Properties predicted by machine learning

We ran ML-r2SCAN with HSE06 band edges on Gd on Bi's site in Gd3Bi5O12 in I-43m (remark: further charges may be stable) and found that its transition level above valence band (+1/0) is 0.75 eV.
When Co at the Pb position in PbO in Pbcm is calculated with ML-HSE (remark: further charges may be stable), the transition level above valence band (+1/0) is 1.31 eV.